Task: estimate the ML-DFT (r2SCAN) result for Sc2ReRh3 (space group Cmmm, No. 65).
Answer: reflectance (dip in reflectance) 43.6 %

Q: What does ML-DFT (r2SCAN) give for SrInNi4 (space group F-43m, No. 216)?
A: The magnetisation is 0.091 T.

Q: What does ML-r2SCAN+U+rVV10 give for PbCa2F6 (space group C2/m, No. 12)?
A: The electron density of states mass is 1.27 m_e.

Q: What does ML-r2SCAN+rVV10 shifted to the HSE06 gap give for TlLiTeBr6 (space group P312, No. 149)?
A: The refractive index at 589 nm (along c) is 2.54.

Task: estimate the ML-DFT (r2SCAN) result for a (001)-oriented surface of Gd5I2O12 (space group C2/m, No. 12) (from the bulk band edges).
Answer: electron affinity 3.97 eV

Task: estimate the ML-DFT (r2SCAN) result for BaGaSnH (space group R3m, No. 160).
Answer: electron mass (in the ab plane) 0.075 m_e

Task: estimate the ML-r2SCAN+rVV10 with HSE06 band edges result for the H(i) defect in CdS (space group P63mc, No. 186) (at the defect's most favorable μ limit) (remark: further charges may be stable).
Answer: formation energy with Fermi level at valence band top (charge -1) 4.26 eV

Q: What does ML-r2SCAN+U give for the (01-12) surface of Na3CrF6 (space group R32)?
A: The filled surface states above valence top is 0.390 eV.

Q: What does ML-DFT (r2SCAN) give for TeSrCa2Ni (space group P4/mmm, No. 123)?
A: The spin polarisation at Fermi level is -14 %.

Task: estimate the ML-DFT (r2SCAN) result for SAs (space group I-43m, No. 217).
Answer: gap slope with pressure -193 meV/GPa

Task: estimate the ML-DFT (r2SCAN) result for Fe8Cu3P4W3 (space group Pc, No. 7).
Answer: elastic constant (C11) 302 GPa

Task: estimate the ML-DFT (r2SCAN) result for IrGaAl4 (space group I41/amd).
Answer: longitudinal sound speed 5.58 km/s